Machine-learning estimates, not calculations

With ML-HSE06, we obtain for Sc on Hf's site next to Ta on Hf's site in monoclinic HfO2 (space group P21/c) a complex binding energy with E_F at the conduction band's bottom of -0.15 eV.

Calculations on a single Ru atom replacing C and Te on the Si sublattice side by side in 4H-SiC with ML-estimated HSE06 yield a pair binding energy at total charge -1 of 1.58 eV.